Properties predicted by machine learning for materials that may not exist:

ML-r2SCAN+U and HSE06 run on Al1 O6 Sb1 W1 (space group P4₂nm, #102) finished: optical permittivity ε_opt = 5.04
ML-r2SCANh run on Gd2 O5 Si1 (space group C2/c, #15) finished: optical permittivity ε_opt = 3.32
ML-r2SCAN+U and HSE06 run on B1 Co1 Ni2 O5 (space group Pbam, #55) finished: optical permittivity ε_opt = 4.65
ML-DFT (r2SCAN) run on La2 O3 (space group P6₂, #171) finished: electronic part of the relative permittivity at the r²SCAN level = 4.15